Approximate values: calculated results with some random noise added.

Based on approximate DFT-r2SCAN, the valence band offset (GaAs less Ge) for the GaAs/Ge(110) heterointerface is estimated at about -0.5 eV.
With exchange and correlation described by approximate DFT-HSE06, the valence band offset (In0.25Ga0.75As less GaAs) for the In$_{0.25}$Ga$_{0.75}$As/GaAs(001) interface is 0.18 eV.
The short answer is that the approximate DFT-HSE06 valence band offset (AlAs less GaAs) for the AlAs/GaAs(001) interface is about -0.5 eV.
We report the approximate DFT-r2SCAN valence band offset (In0.5Al0.5As less In0.5Ga0.5As) for the interface of In0.5Al0.5As on In0.5Ga0.5As(001) as -0.4 eV.
For the valence band offset (GaP less Si) for the GaP/Si(001) heterointerface, the approximate DFT-r2SCAN value is -0.8 eV.
Approximate DFT-HSE06 predicts the valence band offset (Si0.5Ge0.5 less Si) for the Si$_{0.5}$Ge$_{0.5}$/Si(110) heterointerface (remark: the alloy is an ordered stand-in) to be 0.38 eV.
The predicted valence band offset (GaP less Si) for the interface of GaP on Si(001), using approximate DFT-r2SCAN, is -0.56 eV.
Entry for the In$_{0.25}$Ga$_{0.75}$As/GaAs(001) interface: approximate DFT-r2SCAN valence band offset (In0.25Ga0.75As less GaAs) = about 0.07 eV.
